Machine-learning estimates, not calculations

- monoclinic hafnia, interstitial Cu atom adjacent to a Hf vacancy: ML-predicted HSE06 hybrid DFT (remark: shallow levels aren't counted) triple acceptor level (-2/-3) above E_v 3.59 eV
- α-aluminum oxide (R3̄c, No. 167), Na at the Al position adjacent to F at the O position: estimated HSE06 hybrid DFT (remark: shallow levels aren't counted) donor level (+1/0) above E_v 0.87 eV